Surrogate-model predictions

Si3N4, C(i) [+2], β-phase by estimated r2SCAN -> diffusion barrier 0.8 eV
SiC [F-43m], vacancy-mediated O diffusion, 3C, on Si's site, paired with a vacancy of Si, charge -2 by surrogate r2SCAN -> activation energy for migration 5.78 eV
ZnTe [F-43m], S_Te + V_Te complex with charge +2, zinc-blende by ML-r2SCAN -> migration barrier 1.46 eV
rutile TiO2, Y_Ti with a neighbouring V_Ti, q = -5 by ML-estimated r2SCAN -> kinetic barrier to long-range diffusion 2.01 eV
Ag [Fm-3m], P_Ag–V_Ag complex, fcc by ML-r2SCAN -> activation energy for migration 0.53 eV
Al2O3 [R-3c], P migration by the vacancy mechanism, corundum, on O's site, paired with a vacancy of O, charge -1 by ML-predicted HSE06 -> migration barrier 5.05 eV
bulk hexagonal BN, interstitial Pt atom in charge state +2 by ML-r2SCAN -> migration barrier 0.54 eV
zircon, ZrSiO4, interstitial C with charge -2 by ML-r2SCAN -> kinetic barrier to long-range diffusion 1.48 eV